Approximate values from a learned model for known or invented materials:

monoclinic BaSnO<sub>2</sub> (C2, No. 5), (1 0 -2) facet | ML-r²SCAN | ionization potential: 3.6 eV
Rh(111)–single-layer SnS<sub>2</sub> interface | ML-r²SCAN+rVV10 | unrelaxed work of separation: 3.2 J/m²
Al<sub>28.9</sub>B<sub>12.3</sub>Ti<sub>2.6</sub>O<sub>34.2</sub>N<sub>21.9</sub> glass | ML-r²SCAN+rVV10 (remark: a learned potential made the glass) | Young's modulus: 158 GPa
amorphous Sr75Si25 oxynitride with 39% N | ML-r²SCAN (remark: a learned potential made the glass) | estimated gap with tail states: 1.9 eV
orthorhombic TiSe<sub>4</sub>BrN<sub>3</sub> (Pmmm, No. 47) | ML-r²SCAN+rVV10 | estimated band gap: 0.4 eV
rhombohedral Ti<sub>8</sub>Sb (R-3, No. 148) | ML-r²SCAN | shear modulus: 47 GPa
triclinic ThNbFeCoP<sub>3</sub> (P1, No. 1) | ML-r²SCAN | shear modulus: 90 GPa
amorphous Co78Fe10Y7B5 | ML-r²SCAN (remark: a learned potential made the glass; the modulus is about 15% above a fully relaxed glass's) | Young's modulus: 132 GPa
Ta<sub>2</sub>O<sub>5</sub>(100) (B-type pentoxide structure) with a TiAl(101) overlayer | ML-r²SCAN+rVV10 with HSE06 band edges | electron barrier: 0.7 eV
tetragonal Eu<sub>6</sub>Zr<sub>6</sub>Zn<sub>3</sub>Ru<sub>3</sub>Se<sub>6</sub>O<sub>8</sub> (I4/mmm, No. 139) | ML-r²SCAN | estimated band gap: 0.0 eV
tetragonal CeRuAsN (P4/nmm, No. 129), (0 0 1) facet | an ML model of the study of adsorption in HSE06 (starting from r²SCAN's structures) | adsorption energy of H by HSE06: -0.1 eV
monoclinic CsNaHfTe<sub>3</sub> (C2/c, No. 15), In<sub>Hf</sub> defect | ML-HSE06 (remark: further charges may be stable) | transition level above valence band (+1/0): 0.3 eV
amorphous SiO<sub>2</sub>/HfO<sub>2</sub> with a mixed-oxide dipole layer (75% Ti, 25% Bi) | ML-r²SCAN (remark: a learned potential made the glass; this method failed a lab check; the HfO2 is largely crystalline) | threshold shift: -0.26 V
MnGaVO5 (Pbam), (010) surface | ML-r²SCAN+U | ionization potential: 6.0 eV
MgB<sub>2</sub>(10-10)/AgAlSe<sub>2</sub>(101) | ML-r²SCAN+rVV10 with HSE06 band edges (remark: this method failed a lab check) | electron barrier: 0.8 eV
rhombohedral CaHf(CoO<sub>3</sub>)<sub>2</sub> (R-3, No. 148) | ML-PBE0 | static dielectric constant: 11
monoclinic BaTi<sub>6</sub>O<sub>13</sub> (barium hexatitanate) (C2/m, No. 12) | ML-HSE06 | electronic permittivity: 5.0
monoclinic Na<sub>2</sub>InCrSe<sub>4</sub> (P2/m, No. 10), at 300 K | ML-r²SCAN | isotopically pure lattice thermal conductivity: 2.7 W/(m K)
rhombohedral RhPd<sub>7</sub>Al<sub>6</sub> (R3m, No. 160) | ML-r²SCAN | shear modulus: 51 GPa
Pd (Fm-3m), neutral Pd vacancy, Pd-rich | ML-r²SCAN | formation energy: 1.2 eV
triclinic C<sub>9</sub>H<sub>10</sub>AsInO<sub>4</sub> (P-1, No. 2) | ML-r²SCAN+rVV10 | electron effective mass: 4 m_e
amorphous Ge25As10Ga12S53 | ML-r²SCAN+D3 (remark: a learned potential made the glass) | estimated gap without tail states: 1.9 eV
triclinic MgHgSi<sub>2</sub>P<sub>4</sub> (P1, No. 1), mercury–magnesium anti-site defect pair, charge: 0 | ML-r²SCAN | energy to exchange two nearby atoms: 0.1 eV
aluminum tin zinc indium oxide glass (Al<sub>0.35</sub>Sn<sub>0.24</sub>Zn<sub>0.23</sub>In<sub>0.18</sub>O<sub>1.505</sub>) | ML-r²SCAN (remark: a learned potential made the glass) | static dielectric constant: 13